MgSnAs2 (110) (I-42d, no. 122), from the bulk band edges by ML-r2SCAN+rVV10 => valence band maximum below the vacuum level 5.35 eV
Cu2HgSiSe4(010) on top of ZnP2(001) by ML-r2SCAN+rVV10 (remark: this method failed a lab check) => work per unit area to separate the interface into two free surfaces 0.53 J/m^2
Ba2SnO3F2 (Pnma, no. 62) by ML-r2SCAN => static dielectric constant 13.0
Ag9Sb2Au2C3 (Pm, no. 6) by ML-r2SCAN => estimated energy band gap 0.00 eV
MgGa2SiN4 (I-42m, no. 121), single Ga ↔ Mg site swap, charge: 0 by ML-r2SCAN => antisite pair formation energy (nearby sites) 0.45 eV
interface of AgTaO3 with PbZr0.5Ge0.5O3, (001) orientation, at the in-plane lattice constant of NaNbO3 by an ML model of a dielectric-dependent hybrid + spin-orbit coupling (remark: this method failed a lab check) => conduction-band offset (PbZr0.5Ge0.5O3 minus AgTaO3) 0.10 eV
Ru3Ge (P63/mmc), (10-10) surface by ML-r2SCAN => surface energy σ 1.56 J/m^2
PdGeO4 (001) (P2/c, no. 13) by ML-r2SCAN => valence band maximum below the vacuum level 7.24 eV
germanium titanium zirconium tantalum oxide glass (Ge0.49Ti0.31Zr0.15Ta0.05O2.025) by ML-r2SCAN (remark: a learned potential made the glass) => static relative permittivity εr 12.7
Nb3Mg (Pm-3n, no. 223) by ML-r2SCAN, quasi-harmonic to first order => mean linear thermal expansion coefficient at room temperature from r2SCAN 7.7 ppm/°C
Ge3AsP3 (P3_1, no. 144) by ML-r2SCAN+rVV10, averaged at 300 K => average hole effective mass 0.43 m0
La15ScIn2Rh9 (Pm) by ML-r2SCAN => unscreened plasma frequency 1.80 eV